Neural-network predictions for real and hypothetical materials (not calculations).

ML-DFT (r2SCAN) gives Ga₄PdY₅ (P4/mmm) a 13 component of the elastic stiffness tensor in Voigt notation of 62 GPa.